Q: What does ML-r2SCAN give for CuPO4 in Cc?
A: The Tr(κ_L)/3 of the isotopically pure material at 300 K (BTE, r2SCAN functional) is 8.6 W/m·K.

Task: estimate the ML-r2SCAN result for Li2NiO2 in Immm.
Answer: Tr(κ_L)/3 of the isotopically pure material at 300 K (BTE, r2SCAN functional) 37 W/m·K

Q: What does ML-r2SCAN give for InNiLa₃S₇ in P6₃, #173 (temperature: 300)?
A: The Tr(κ_L)/3 of the isotopically pure material at 300 K (BTE, r2SCAN functional) is 1.26 W/m·K.

Task: estimate the ML-r2SCAN result for CuNa₂P₂O₇ in R3m, #160 (at T = 300 K).
Answer: isotope-pure lattice thermal conductivity (LTC) 1.25 W/m·K

Q: What does ML-r2SCAN+U give for Ra3Mo2O9 in Cm (at 300 K)?
A: The isotope-pure lattice thermal conductivity (LTC) is 1.02 W/m·K.

Task: estimate the ML-r2SCAN result for CdMg₂Te₃ in P3₁, #144 (temperature: 300).
Answer: Tr(κ_L)/3 of the isotopically pure material at 300 K (BTE, r2SCAN functional) 4.3 W/m·K

Task: estimate the ML-r2SCAN+U result for BaV₂O₆H in Pm, #6 (at T = 300 K).
Answer: isotope-pure lattice thermal conductivity (LTC) 2.23 W/m·K

Q: What does ML-r2SCAN give for Al₂SrAs₂O₇ in R32, #155 (at T = 300 K)?
A: The isotope-pure lattice thermal conductivity (LTC) is 4.3 W/m·K.

Q: What does ML-r2SCAN give for Bi₂AlLi₃ in Ibam, #72?
A: The Tr(κ_L)/3 of the isotopically pure material at 300 K (BTE, r2SCAN functional) is 1.67 W/m·K.

Q: What does ML-r2SCAN give for Ba3TiF10 in Cmcm?
A: The Tr(κ_L)/3 of the isotopically pure material at 300 K (BTE, r2SCAN functional) is 0.86 W/m·K.

Task: estimate the ML-r2SCAN+rVV10 result for HgSn₄CdBe₂As₈ in P1, #1 (at T = 300 K).
Answer: isotope-pure lattice thermal conductivity (LTC) 5.2 W/m·K

Q: What does ML-r2SCAN give for Co₃RhO₆ in C2/m, #12 (temperature: 300)?
A: The Tr(κ_L)/3 of the isotopically pure material at 300 K (BTE, r2SCAN functional) is 66 W/m·K.

Q: What does ML-r2SCAN give for CsAlTe2 in I4/mcm?
A: The Tr(κ_L)/3 of the isotopically pure material at 300 K (BTE, r2SCAN functional) is 1.65 W/m·K.

Q: What does ML-r2SCAN give for W₂BaRbCsO₈ in R3̄m, #166 (temperature: 300)?
A: The Tr(κ_L)/3 of the isotopically pure material at 300 K (BTE, r2SCAN functional) is 0.65 W/m·K.

Q: What does ML-r2SCAN give for Mg₄Se₃S in P2/m, #10 (at T = 300 K)?
A: The isotope-pure lattice thermal conductivity (LTC) is 4.6 W/m·K.

Task: estimate the ML-r2SCAN result for CdSiO₃ in R3̄c, #167 (at T = 300 K).
Answer: isotope-pure lattice thermal conductivity (LTC) 7.9 W/m·K

Q: What does ML-r2SCAN give for BaGeCl₆ in R3̄, #148 (at T = 300 K)?
A: The isotope-pure lattice thermal conductivity (LTC) is 0.91 W/m·K.

Q: What does ML-r2SCAN give for IrOsSiP₇ in P2₁, #4 (temperature: 300)?
A: The Tr(κ_L)/3 of the isotopically pure material at 300 K (BTE, r2SCAN functional) is 28.3 W/m·K.

Q: What does ML-r2SCAN give for Tm4MgZn2Te3O18 in R3 (at 300 K)?
A: The isotope-pure lattice thermal conductivity (LTC) is 3.6 W/m·K.

Q: What does ML-r2SCAN give for Ca2LaTaO6 in P-1 (temperature: 300)?
A: The Tr(κ_L)/3 of the isotopically pure material at 300 K (BTE, r2SCAN functional) is 2.27 W/m·K.

Task: estimate the ML-r2SCAN result for Sc₃CsO₅ in Cmcm, #63 (at T = 300 K).
Answer: isotope-pure lattice thermal conductivity (LTC) 5.1 W/m·K

Task: estimate the ML-r2SCAN result for RbWSbO6 in P41 (temperature: 300).
Answer: Tr(κ_L)/3 of the isotopically pure material at 300 K (BTE, r2SCAN functional) 1.66 W/m·K

Q: What does ML-r2SCAN+rVV10 give for Ge₂Te₅ in C2/m, #12 (at T = 300 K)?
A: The isotope-pure lattice thermal conductivity (LTC) is 1.25 W/m·K.

Q: What does ML-r2SCAN give for CaLiAs in P4/nmm, #129 (at T = 300 K)?
A: The isotope-pure lattice thermal conductivity (LTC) is 5.5 W/m·K.